# Output of a DFT surrogate for possibly hypothetical materials (not first-principles results)

formula  symmetry  case  method  result
CaO₅Ru₂  No. 55  -  ML-r²SCAN  κL (avg., isotopically pure, 300 K, r2SCAN-BTE) 7.1 W m⁻¹ K⁻¹
Ca₂InO₆P  No. 14  300 K  ML-r²SCAN  κL (isotopically pure) 4.4 W m⁻¹ K⁻¹
CoFeLi₆MgO₁₃V₃  No. 91  300 K  ML-r2SCAN+U  κL (isotopically pure) 6.5 W m⁻¹ K⁻¹
Br₂Ca  No. 137  temperature: 300  ML-r2SCAN+rVV10  κL (avg., isotopically pure, 300 K, r2SCAN-BTE) 1.56 W m⁻¹ K⁻¹